Al3CaO7Y (P21) / ML-DFT (r2SCAN) / elastic stiffness constant C13 77 GPa
AlMn6V5 (P4/nmm) / ML-DFT (r2SCAN) / elastic stiffness constant C13 45 GPa